# Predictions of a model fitted to DFT for materials that may not exist (not first-principles results)

hexagonal Bi2In2Ca in P63/mmc by ML-r²SCAN+rVV10 -> formation enthalpy -0.4 eV/atom